These calculated values have been blurred a little, so none is exact

compound  symmetry  system  functional  remark  E_b for Si(Al)⁻² + Ti(Al)⁻¹ ⇌ (Si(Al)-Ti(Al))⁻³ (> 0 is attractive) [eV]
alpha-Al2O3  R-3c  Si on Al's site next to Ti on Al's site  approximate DFT-HSE06  some electrons of Si_Al(-2) may be the host's own  -0.13